Learned estimates of DFT results

[ML-r²SCAN] cubic iridium (Fm-3m), dilute limit of Cu doping: solution enthalpy referenced to the pure solute element = 0.5 eV
[ML-HSEsol] orthorhombic La24HgTe12S23 (Pmm2): predicted VBM–CBM gap = 0.8 eV
[ML-HSE] rhombohedral Pa2HfO7 (R-3m): predicted VBM–CBM gap = 4.5 eV
[ML-r²SCAN] triclinic Sc5Mn9Fe3Co33Pt2 (P1): B_0 = 161 GPa
[ML-r²SCAN with hybrid band edges] amorphous HfSnO4 on GaN (remark: a learned potential made the glass; this method failed a lab check): conduction band offset (CBO, barrier for electrons) = 0.0 eV
[ML-r²SCAN] tetragonal VCrNi9Sb (P4/mmm): plasma energy ħω_p = 2.3 eV
[ML-r²SCAN+rVV10] cubic Li3Sb(110)/hexagonal NbN(10-10) (remark: this method failed a lab check): work of interfacial separation = 1.4 J m-2
[ML-r²SCAN+D4] rhombohedral SiGeTe4 (R-3m): B_0 = 29 GPa
[ML-r²SCAN+rVV10] B-terminated NbB2(0001)–RuAl(110) interface (remark: this method failed a lab check): work of separation (WoS) = 4.4 J m-2
[ML-r²SCAN+rVV10] (PSe)(BF4) (P212121), (001) surface: surface energy γ = 0.1 J m-2
[ML-r²SCAN] rhombohedral Cu3Pt3Se8 (R-3m): predicted VBM–CBM gap = 0.0 eV
[ML-r²SCAN+rVV10 with HSE06 band edges] rhombohedral RbHoO2(0001)/orthorhombic Ca2SnO4(101) heterostructure (remark: 4f levels left out): valence band offset ΔE_v (positive if lower in Ca2SnO4) = 2.3 eV